Learned estimates of DFT results for known or invented materials (not calculations):

Na3AlH6 (Fm-3m)
functional: ML-r2SCAN
formation enthalpy: -0.25 eV atom⁻¹

GaSb(001)/Zr3Co interface
functional: ML-r2SCAN
γ_int: -0.29 J/m2

arsenene monolayer/Mg(0001)
functional: ML-r2SCAN+rVV10
unrelaxed separation energy per unit area: 0.47 J/m2

F-43m ZnTe(111)B on P63mc PbI2(0001) [4H polytype]
functional: ML-r2SCAN+rVV10 with HSE06 band edges
VBO (ZnTe relative to PbI2): 2.03 eV

Ag2In2ScNaS6 (P-421m), neutral vacant Ag site, Ag-rich conditions
functional: ML-r2SCAN+rVV10
formation energy: 0.82 eV

Sc2Si2O7 (C2/m), Cr on Sc's site
functional: ML-HSE06
remark: further charges may be stable
charge-state transition level (−/0) referenced to the VBM: 4.59 eV

K0.5Na0.5Nb0.75Sb0.25O3–NaSbO3 heterointerface (substrate: CaTiO3(001))
functional: an ML model of a dielectric-dependent hybrid + spin-orbit coupling
remark: this method failed a lab check
VBO (K0.5Na0.5Nb0.75Sb0.25O3 relative to NaSbO3): 0.73 eV

Li7YZn6Si2Os (Cmmm)
functional: ML-r2SCAN
G-modulus: 42.5 GPa

Co2FeAs(110) slab (Pnma)
functional: ML-r2SCAN
NH3 adsorption energy (r2SCAN): -0.93 eV

Mg2Sn2SbP3 (C2)
functional: ML-r2SCAN and r2SCAN+rVV10
total (electronic + ionic) dielectric constant: 11.7

BaPbLa2Ga2O8 (P21)
functional: ML-r2SCAN
effective mass of a hole (m*h): 3.13 mₑ

Pb(111) on Nb2C(01−11) (anti-CdI2 structure)
functional: ML-r2SCAN+rVV10
remark: this method failed a lab check
W_sep: 1.91 J/m2

glassy Ca33Ni17W50
functional: ML-r2SCAN
remark: a learned potential made the glass
mass per unit volume: 8.61 g/cc

ordered Al0.625In0.75Ga0.625O3 (P21/m), O diffusion via vacancies, ion charge: -2, path: the easiest
functional: ML-HSE06 on a learned potential's paths
Em: 1.20 eV

P63/mmc NbSe2(0001)/P-31m PbSb2O6(11-20) interface
functional: ML-r2SCAN+rVV10 with HSE06 band edges
remark: this method failed a lab check
ΦBn: 1.67 eV

Ga2Ac2Te(01-18) slab (R-3m)
functional: ML-r2SCAN+rVV10
vacuum work function: 3.26 eV